Estimates, from a fitted model

For each compound: ML-estimated hardness [HV]; ML-estimated melting point [K]; ML-estimated coefficient of thermal conductivity [W/(m K)]; ML-estimated volume per atom [Å³]
Nb0.9Zr0.1RhSi (Pnma, #62): 1159 2200 6.5 14.73
Si3P4: 875 1400 12 19.05
Cu3Cr2BiS5 (Cmcm, #63): 285 1200 0.75 17.81
Mn2HfSi2: 921 2000 11 13.99
Ti0.82W0.18C: 3366 3200 29 10.32
Ti3Si: 1175 2000 12 15.87
scandium(III) selenide: 353 1800 2.9 23.9
Cu0.0375Ag0.0125Te2.9As1.9: 145 650 1.0 28.4
Ti0.05W0.95C: 2966 3200 61 10.48
Hf2Co: 664 1500 9 18.01
Nb2Sc: 271 1900 17 19.84
pyrochlore samarium pyrogermanate: 1500 1900 3.7 11.49
Fe3Al2Ge3: 601 1200 3.9 13.76